Within ML-r2SCAN+U and HSE06, orthorhombic Cr2BaF8 (No. 71) is found to have an electronic permittivity of 2.39.
Within ML-r2SCAN, InAlAs2(001) contacted by LaZn4 is found to have an interface energy of -0.32 J/m².
Within ML-r2SCAN with hybrid band edges, amorphous Dy0.7La0.3O1.5 in contact with Si (remark: a learned potential made the glass; this method failed a lab check; 4f levels left out) is found to have an electron barrier of 1.62 eV.
Within ML-r2SCAN, orthorhombic MoKSbO6 (No. 46) is found to have an electron effective mass of 3.3 electron masses.